Estimated by a model fitted to DFT

β-Ga2O3 (space group C2/m), nearest-neighbor pair of Ti on the Ga site and a Br_O substitution by ML-HSE06 -> energy released by the reaction Br_O(+1) + Ti_Ga(0) → Br_O–Ti_Ga(+1) -0.04 eV
rutile GeO2, N on O moving with a neighbouring V_O in charge state -1 by ML-predicted r2SCAN -> migration energy 3.68 eV
polar orthorhombic HfO2, nearest-neighbor pair of substitutional Mg on the Hf sublattice and Be in place of one Hf atom by estimated HSE06 -> energy released by the reaction Be_Hf(0) + Mg_Hf(0) → Be_Hf–Mg_Hf(0) 1.94 eV
beta-SiC, Ba on Si's site next to Bi on C's site by surrogate HSE06 (remark: shallow levels aren't counted) -> thermodynamic +2/+1 level above the valence band 0.24 eV
tetragonal SrTiO3, Cu at an interstitial site immediately neighbouring one La atom in place of a host Ti atom by ML-HSE06 (remark: shallow levels aren't counted) -> +3/+2 level, VBM-referenced 0.42 eV
bixbyite In2O3, O on In's site next to Zr on In's site by ML-HSE06 (remark: shallow levels aren't counted) -> +3/+2 charge-state transition energy above the VBM 0.46 eV
zinc-blende GaP, 0 state of the N interstitial by ML-estimated r2SCAN -> diffusion barrier 1.33 eV
alpha-Al2O3 (space group R-3c), Ca substituting for Al in the first coordination shell of a single Li atom replacing Al by estimated HSE06 (remark: shallow levels aren't counted) -> energy of the +2/+1 transition above the valence band top 0.4 eV
litharge-type SnO, Mo interstitial in charge state +1 by ML-estimated HSE06 -> migration enthalpy 0.96 eV
ZrO2, Zr-site Mg with an adjacent Zr vacancy [-6], tetragonal by surrogate HSE06 -> activation energy for migration 2.48 eV
hexagonal GaN, nearest-neighbour configuration of substitutional Br on the N site and substitutional Ta on the Ga site by estimated HSE06 -> pair binding energy at total charge 0 0.72 eV
wurtzite AlN (space group P63mc), carbon in place of one nitrogen atom paired with tungsten in place of one aluminum atom by ML-estimated HSE06 -> pair binding energy for a Fermi level at mid-gap 1.95 eV
rutile SnO2 (space group P42/mnm), nearest-neighbor pair of P at an O site and As replacing a Sn atom by surrogate HSE06 -> binding energy (Fermi level at the valence band's top) -0.3 eV
wurtzite ZnO (space group P63mc), Mg on Zn's site next to interstitial vanadium (V, which isn't a vacancy) by ML-estimated DFT-HSE06 -> complex binding energy (neutral defects, positive = bound) 0 eV
diamond cubic silicon (space group Fd-3m), C interstitial next to the vanadium interstitial by estimated HSE06 -> binding energy of the complex for neutral defects (energy cost of separating the pair) 2.29 eV
zinc-blende InP, As occupying one P site adjacent to substitutional B on the In site by estimated HSE06 -> E_B (neutral) 0.16 eV
cubic Y2O3, K in place of one Y atom next to Mo on the Y site by surrogate HSE06 -> binding energy of the +2 complex 1.3 eV
ZrSiO4, Sn_int in charge state 0, zircon-type by estimated HSE06 -> migration barrier 0.42 eV
anatase TiO2, substitutional F on the O sublattice paired with substitutional Sc on the Ti sublattice by estimated HSE06 -> binding energy of the pair in charge state +1 0.1 eV
zinc-blende GaAs (space group F-43m), F on As's site next to In on Ga's site by ML-HSE06 -> charge-conserving binding energy for F_As(0) + In_Ga(0) → F_As–In_Ga(0) 0.62 eV
rock-salt MgO, first-neighbour pair formed by Be at a site normally held by Mg and C at a site normally held by O by surrogate HSE06 -> binding energy associated with Be_Mg(0) + C_O(+4) → Be_Mg–C_O(+4) 2.94 eV
orthorhombic YF3, interstitial Br atom carrying total charge -1 by ML-r2SCAN -> migration enthalpy 0.86 eV
α-quartz SiO2, K_Si-K_i pair by ML-predicted HSE06 (remark: shallow levels aren't counted) -> transition level below conduction band (0/-1) 5.19 eV
AlAs, diffusing Si interstitials carrying total charge +2, zinc-blende by ML-predicted HSE06 -> migration enthalpy 1.13 eV